ML estimates for known or invented materials (not simulated directly)

Formula & Symmetry & Theory & Incompressibility [GPa] \\
\hline
In$_3$NP$_2$S$_6$Zn$_6$ & No. 36 & ML-r2SCAN+rVV10 & 81 \\
As$_3$InPd$_3$ & No. 1 & ML-r2SCAN+rVV10 & 111 \\
La$_{10}$RbTe$_{12}$ & No. 10 & ML-r2SCAN & 41 \\
LiSr4SiS4 & P4332 & ML-r2SCAN & 44 \\